# Learned estimates of DFT results for real and hypothetical materials (not calculations)

1L tin diselenide in contact with osmium(0001) was studied in ML-r2SCAN+rVV10, where its unrelaxed separation energy per unit area equals 5.05 J/m².